Estimates, from a fitted model

For each compound: ML-estimated elastic modulus [GPa]; ML-estimated formation enthalpy [eV atom⁻¹]; ML-estimated volume per atom V₀ [Å³]
HgZn2 | 67 -0.01 17.8
HfC0.582Se0.388 | 269 -1.33 15.2
Cu2Se2Tm | 85 -1.02 19.6
Hf0.05Ti0.95 | 118 -0.03 17.8
RbSbWO6 | 145 -2.04 15.1
Zr0.97Ti0.03C0.96 | 398 -1.06 13.2
Lu2MgC | 92 -0.43 21
Ti0.85F0.15Ru1.97 (space group P6/mmm) | 252 -0.43 14.1
RhPdP | 174 -0.69 13.6
Sc0.89Yb1.11Si2O7 | 199 -3.51 12.1
Hf0.1Ti0.9 | 120 -0.04 18.1
MgMnSb2 | 69 -0.34 24
BaGa4Se3.5S3.5 | 58 -1.15 25
Ho3S6Sc | 95 -2.32 22
ScV2C | 199 -0.50 13.3
Mg11In9Ni4 | 69 -0.21 20
ErPt5 | 230 -0.58 17.4
Hf0.09Ti0.91 (space group P63/mmc) | 118 -0.04 18.0
Nb2SB0.91C0.09 (space group P63/mmc) | 294 -0.96 13.9
Ti0.65Ta0.099Ho0.011Nb0.24C | 482 -0.91 10.7
Ti6Al0.9Ge0.1SiC4 | 320 -0.89 12.2
TmMg10Ir2 | 82 -0.27 21
Cu4As11.05Sn0.95 | 90 -0.06 21
LaPd2 | 99 -0.85 19.7
Eu3Ag4GaO8 | 94 -2.01 15.4
Co0.7Rh0.3 | 239 -0.01 12.1
Hf2SnGe | 145 -0.64 20
Ti0.93Hf0.07N (space group Fm-3m) | 457 -1.79 9.8
CSe | 9.8 0.64 26
Rh0.6Cr3.4AlN3 | 294 -0.70 10.1
Mn2Li8C9N | 71 -0.12 11.5
GdAgSn | 99 -0.59 24